Al4Ru2Th3 (space group P-62m, no. 189) | ML-r²SCAN | cohesive energy with SOC 5.35 eV/atom
Ca9La3In8SiSn3 (space group Cmmm, no. 65) | ML-r²SCAN | cohesive energy with SOC 3.24 eV/atom
BiPdCa4O (space group I4mm, no. 107) | ML-r2SCAN+rVV10 | cohesive energy with SOC 4.05 eV/atom
PbMo2Bi3Cu3O13 (space group Cmcm, no. 63) | ML-r²SCAN | cohesive energy with SOC 4.36 eV/atom
Ga3Mo2 (space group C2/m, no. 12) | ML-r²SCAN | cohesive energy with SOC 4.00 eV/atom
In2Ba6NTe (space group P21/c, no. 14) | ML-r2SCAN+rVV10 | cohesive energy with SOC 3.36 eV/atom
In2RhYb (space group Cmcm, no. 63) | ML-r²SCAN | cohesive energy with SOC 3.66 eV/atom
B2Ni5Ir2 (space group P-1) | ML-r²SCAN | cohesive energy with SOC 5.44 eV/atom
NbBiBa2O6 (space group Pn-3, no. 201) | ML-r²SCAN | cohesive energy with SOC 5.55 eV/atom
Sr3Ga2Ge2 (space group Immm) | ML-r²SCAN | cohesive energy with SOC 3.34 eV/atom
TaCa14Sc (space group P4/nmm, no. 129) | ML-r²SCAN | cohesive energy with SOC 2.45 eV/atom
Y3Mg3GeCu2 (space group P-62m) | ML-r²SCAN | cohesive energy with SOC 3.55 eV/atom
MoTa2TiC4 (space group R3m, no. 160) | ML-r²SCAN | cohesive energy with SOC 7.51 eV/atom
La3Mg2Pt3 (space group P63/mcm) | ML-r²SCAN | cohesive energy with SOC 4.77 eV/atom
Nb2MgO4 (space group Pmma, no. 51) | ML-r2SCAN+rVV10 | cohesive energy with SOC 6.59 eV/atom
Fe6Ni2Co (space group Pmma, no. 51) | ML-r²SCAN | cohesive energy with SOC 4.70 eV/atom
SrMnPt2Ga2 (space group P-3m1) | ML-r²SCAN | cohesive energy with SOC 4.26 eV/atom
GaPt4Sc2Ge (space group Amm2, no. 38) | ML-r²SCAN | cohesive energy with SOC 5.44 eV/atom
Sn3Cu4Cd3Be2S12 (space group Pm, no. 6) | ML-r²SCAN | cohesive energy with SOC 3.52 eV/atom
PdMgNO6 (space group C2, no. 5) | ML-r²SCAN | cohesive energy with SOC 3.91 eV/atom
OsDy3 (space group Pnma, no. 62) | ML-r²SCAN | cohesive energy with SOC 5.23 eV/atom
PPdSn (space group P21/m, no. 11) | ML-r²SCAN | cohesive energy with SOC 3.84 eV/atom
CrInCd2Te5 (space group P-1, no. 2) | ML-r2SCAN+rVV10 | cohesive energy with SOC 2.63 eV/atom
Pd5IrAg15Ni (space group P321, no. 150) | ML-r²SCAN | cohesive energy with SOC 3.39 eV/atom
LaPtGeSn2 (space group I-4m2, no. 119) | ML-r²SCAN | cohesive energy with SOC 4.37 eV/atom
Nb2GeTaN (space group P4/mmm, no. 123) | ML-r²SCAN | cohesive energy with SOC 6.41 eV/atom
AgPd4W (space group Pmmm, no. 47) | ML-r²SCAN | cohesive energy with SOC 4.56 eV/atom
Cs3K6MnHgF15 (space group Pm) | ML-r²SCAN | cohesive energy with SOC 3.71 eV/atom
PdAl8 (space group I4/mmm) | ML-r²SCAN | cohesive energy with SOC 3.81 eV/atom
AgPt3La2As4 (space group Fdd2, no. 43) | ML-r²SCAN | cohesive energy with SOC 4.68 eV/atom
NiMo3Sr3Sb2 (space group P-62m, no. 189) | ML-r²SCAN | cohesive energy with SOC 3.75 eV/atom
Sr2ScGaIr2O12 (space group P-4m2) | ML-r²SCAN | cohesive energy with SOC 5.07 eV/atom